Machine-learning estimates, not calculations

Cmcm Y3Ge4 (001) on top of Pnma SrRuO3 (100) | estimated r2SCAN+rVV10 | work of separation 2.6 J/m²
Pm-3m RuAl (110) on top of C2/m Zn2V2O7 (110) | estimated r2SCAN+rVV10 (remark: this method failed a lab check: work of separation) | work of separation 1.6 J/m²
I4/mmm VNi3 (112) on top of R-3c Al2O3 (0001) | estimated r2SCAN+rVV10 (remark: this method failed a lab check: work of separation) | work of separation 2 J/m²
I4/mmm TaNi2 (110) on top of Fm-3m Cu (110) | estimated r2SCAN+rVV10 | work of separation 3.7 J/m²
I4/mmm VNi3 (112) on top of Fm-3m Ag (110) | estimated r2SCAN+rVV10 | work of separation 2.6 J/m²
Fm-3m Fe3Si (100) on top of Fm-3m TaN (100) | estimated r2SCAN+rVV10 | work of separation 3.3 J/m²
Fm-3m TiN(100) on I4/m Nb21S8(110) | estimated r2SCAN+rVV10 | work of separation 2.6 J/m²
P6_3/mmc Na3P (10-10) on top of R-3c AlF3 (0001) | estimated r2SCAN+rVV10 | work of separation 0.8 J/m²
Pmmn Cu3Ge (001) on top of P-3m1 SrZn2As2 (10-11) | estimated r2SCAN+rVV10 (remark: this method failed a lab check: work of separation) | work of separation 1.2 J/m²
P6_3/mmc Ta4AlC3 (0001) on top of Pm-3m SrTl (111) | estimated r2SCAN+rVV10 | work of separation 2.3 J/m²
P6_3/mmc PtSb (10-11) on top of I-42m Cu2ZnSiTe4 (001) | estimated r2SCAN+rVV10 (remark: this method failed a lab check: work of separation) | work of separation 1.2 J/m²
Cmc2_1 MoP2 (010) on top of I4_1/a SrMoO4 (101) | estimated r2SCAN+rVV10 (remark: this method failed a lab check: work of separation) | work of separation 0.3 J/m²
R-3m PtCoO2(0001) on P6/mmm BaAg5(0001) | estimated r2SCAN+rVV10 | work of separation 3.5 J/m²
Pm-3m KMgF3 (100) on top of I4/mmm Ca4As2O (001) | estimated r2SCAN+rVV10 | work of separation 0.7 J/m²
Ce(001) on MoSi2(101) (molybdenum disilicide structure) | estimated r2SCAN+rVV10 (remark: this method has passed no lab check, and failed one on pairs that react) | work of separation 3.3 J/m²
Pm-3m LaPd3 (111) on top of P4/mmm MnAl (001) | estimated r2SCAN+rVV10 | work of separation 2.8 J/m²